Surrogate-model predictions for known or invented materials:

With ML-r2SCAN+rVV10, we obtain for F-43m SiGe(110) with a Pmn2$_1$ AgCd$_2$GaS$_4$(100) overlayer (remark: this method failed a lab check) a work of separation of 1.38 J m-2.

Calculations on P6$_3$/mmc CrP(10-10) with an I4$_1$md NbAs(103) overlayer with ML-r2SCAN+rVV10 (remark: this method failed a lab check) yield a work of separation of 1.76 J m-2.

With ML-r2SCAN+rVV10, we obtain for P-3m1 CaMg$_2$N$_2$(10-11) with a F-43m ErAuSn(100) overlayer (remark: this method failed a lab check) a work of separation of 1.02 J m-2.

With ML-r2SCAN+rVV10, we obtain for I-42d CuAlS$_2$(103) with a P-6m2 WC(10-10) overlayer (remark: this method failed a lab check) a work of separation of 1.45 J m-2.

Calculations on Cmcm Al2TiO5(010) on P63/mmc Ti2InC(0001) with ML-r2SCAN+rVV10 (remark: this method failed a lab check) yield a work of separation of 3.02 J m-2.

With ML-r2SCAN+rVV10, we obtain for I4/mcm W$_5$Si$_3$(110) with a F-43m CdSe(110) overlayer (remark: this method failed a lab check) a work of separation of 1.86 J m-2.

Calculations on F-43m ZrCoBi(110) with a Cmcm ZrGe$_2$(010) overlayer with ML-r2SCAN+rVV10 (remark: this method failed a lab check) yield a work of separation of 2.58 J m-2.

With ML-r2SCAN+rVV10, we obtain for I-43d Bi$_4$Ge$_3$O$_{12}$(100) with a R-3m SrCeN$_2$(10-14) overlayer (remark: this method failed a lab check) a work of separation of 1.52 J m-2.

With ML-r2SCAN+rVV10, we obtain for R-3c Al$_2$O$_3$(01-12) with a Pm-3m CsPbF$_3$(110) overlayer, fit 2 (remark: this method failed a lab check) a work of separation of 1.05 J m-2.

With ML-r2SCAN+rVV10, we obtain for P-6m2 WN(0001) with a P6/mmm SrPd$_5$(0001) overlayer (remark: this method failed a lab check) a work of separation of 5.37 J m-2.

Calculations on P-4m2 InGaAs2(100) [zincblende (110)] on P63/mmc Cr2AlC(0001) with ML-r2SCAN+rVV10 (remark: this method failed a lab check) yield a work of separation of 3.07 J m-2.

With ML-r2SCAN+rVV10, we obtain for Fm-3m LiF(100) on Pmn21 Ag3AsS4(110) (remark: this method failed a lab check) a work of separation of 0.22 J m-2.